trigonal K2GeF6, C_F defect | ML-r2SCAN with HSE06 band edges (remark: further charges may be stable) | transition level above valence band (+1/0) 4.15 eV